Read every value below as a machine-learned estimate of what the stated method would give, not as a calculation or measurement. Some random noise has been added.

We report the estimated r2SCAN segregation energy per atom (most stable interface position minus a position inside the semiconductor) for interstitial Mn at the boundary between Si(110) and a film of Ga (remark: an idealized interface) as -2.2 eV.
Checked the estimated r2SCAN+rVV10 film-substrate work of separation (including relaxation, with the impurity remaining on the surface where it is more stable) for the Ag(001)-on-β-gallia-type Ga2O3(100) interface carrying Zr at 0.56 monolayer coverage (remark: this method failed a lab check: a work of adhesion's change between two substrates) and got about 1.6 J/m².
Density functional theory with estimated HSE06 puts the total association energy (energy released when the vacancy and all dopants come together, all species neutral) for a vacancy with four Se on neighbouring lattice sites in germanium at 9.15 eV.
Note that the estimated HSE06 pair binding strength (energy by which the neutral pair lies below its separate neutral constituents) for Ba occupying one Si site paired with Pd substituting for Si at nearest-neighbour distance in SiC (P63mc) is 0.78 eV.
Based on estimated HSE06, the pair binding strength (energy by which the neutral pair lies below its separate neutral constituents) for the Mo interstitial and the Hf interstitial in adjacent positions in the β-Ga2O3 lattice is estimated at -0.5 eV.
